Surrogate-model predictions

According to ML-estimated r2SCAN+rVV10, the osmium diphosphide (010) [Pnnm]/tin dioxide (100) [P42/mnm] interface has a work of separation of 1.67 J/m².